Machine-learning estimates for materials that may not exist (not calculations)

* melt-quenched amorphous In0.5Zn0.24Sn0.15Ga0.11O1.46: ML-r2SCAN (remark: a learned potential made the glass) static dielectric constant ε0 15.1
* melt-quenched amorphous gallium indium tin oxide (In/(Ga+In+Sn) = 0.41, Sn/(Ga+In+Sn) = 0.18): ML-r2SCAN (remark: a learned potential made the glass) static dielectric constant ε0 14.2
* melt-quenched amorphous Ti0.51Al0.3Nb0.19O1.94: ML-r2SCAN (remark: a learned potential made the glass) static dielectric constant ε0 21.2
* melt-quenched amorphous silicon yttrium oxynitride (Si0.78Y0.22O0.925N0.643): ML-r2SCAN (remark: a learned potential made the glass) static dielectric constant ε0 9.1
* amorphous Pb52Ta48 oxide: ML-r2SCAN (remark: a learned potential made the glass) static dielectric constant ε0 21.7
* melt-quenched amorphous yttrium aluminum oxynitride (Y0.71Al0.29O0.358N0.761): ML-r2SCAN (remark: a learned potential made the glass) static dielectric constant ε0 19.2
* melt-quenched amorphous Zr0.47Si0.29W0.24O2.24: ML-r2SCAN (remark: a learned potential made the glass) static dielectric constant ε0 11.5
* amorphous Si92Os8 oxynitride with 18% N: ML-r2SCAN (remark: a learned potential made the glass) static dielectric constant ε0 5.05
* amorphous Mg35Si33Cu32 oxide: ML-r2SCAN (remark: a learned potential made the glass) static dielectric constant ε0 8.6
* melt-quenched amorphous tungsten zirconium oxynitride (W0.5Zr0.5ON): ML-r2SCAN (remark: a learned potential made the glass) static dielectric constant ε0 24.0
* melt-quenched amorphous Sn0.71In0.24Mg0.05O1.83: ML-r2SCAN (remark: a learned potential made the glass) static dielectric constant ε0 14.9
* melt-quenched amorphous C0.35Sr0.35B0.2N0.1 (2.914 g/cm3): ML-r2SCAN (remark: a learned potential made the glass) static dielectric constant ε0 14.1
* amorphous Hf67Ba25Co8 oxide: ML-r2SCAN (remark: a learned potential made the glass) static dielectric constant ε0 16.5
* amorphous Sb42Ge12S25Nb21: ML-r2SCAN (remark: a learned potential made the glass) static dielectric constant ε0 27.8
* melt-quenched amorphous Zr0.54Ti0.25Al0.21O1.89: ML-r2SCAN (remark: a learned potential made the glass) static dielectric constant ε0 21.4
* melt-quenched amorphous La0.38Al0.35Hf0.19Zr0.08O1.64: ML-r2SCAN (remark: a learned potential made the glass) static dielectric constant ε0 18.4
* amorphous Al77Ti23 oxynitride with 88% N: ML-r2SCAN (remark: a learned potential made the glass) static dielectric constant ε0 14.2
* melt-quenched amorphous Ba0.66Si0.31Ti0.03O1.34: ML-r2SCAN (remark: a learned potential made the glass) static dielectric constant ε0 13.6
* amorphous Sb36Zr25Se26Te13: ML-r2SCAN (remark: a learned potential made the glass) static dielectric constant ε0 28.9
* amorphous Si57Zn43 oxide: ML-r2SCAN (remark: a learned potential made the glass) static dielectric constant ε0 6.70
* melt-quenched amorphous In0.55Ga0.24Ge0.21O1.6: ML-r2SCAN (remark: a learned potential made the glass) static dielectric constant ε0 13.4
* melt-quenched amorphous zirconium tantalum strontium oxynitride (Zr0.45Ta0.29Sr0.26O1.641N0.162): ML-r2SCAN (remark: a learned potential made the glass) static dielectric constant ε0 19.1
* melt-quenched amorphous S0.44Te0.29Ge0.27: ML-r2SCAN (remark: a learned potential made the glass) static dielectric constant ε0 11.0
* amorphous Hf47Lu22Se31: ML-r2SCAN (remark: a learned potential made the glass) static dielectric constant ε0 17.4
* amorphous N53Bi47 oxide: ML-r2SCAN (remark: a learned potential made the glass) static dielectric constant ε0 19.6
* melt-quenched amorphous germanium calcium oxynitride (Ge0.88Ca0.12O1.438N0.295): ML-r2SCAN (remark: a learned potential made the glass) static dielectric constant ε0 8.7
* amorphous Sr62W21Ta17 oxide: ML-r2SCAN (remark: a learned potential made the glass) static dielectric constant ε0 12.6
* melt-quenched amorphous Ba0.5Ti0.28La0.22O1.39: ML-r2SCAN (remark: a learned potential made the glass) static dielectric constant ε0 17.3
* melt-quenched amorphous Si0.52Zr0.22P0.19B0.07O2.06: ML-r2SCAN (remark: a learned potential made the glass) static dielectric constant ε0 5.95
* melt-quenched amorphous silicon zirconium boron oxynitride (Si0.87Zr0.06B0.07O0.694N0.848): ML-r2SCAN (remark: a learned potential made the glass) static dielectric constant ε0 7.04
* amorphous Hf47Al43Si10 oxynitride with 37% N: ML-r2SCAN (remark: a learned potential made the glass) static dielectric constant ε0 15.4
* amorphous B48K29Si15Al8 oxide: ML-r2SCAN (remark: a learned potential made the glass) static dielectric constant ε0 5.43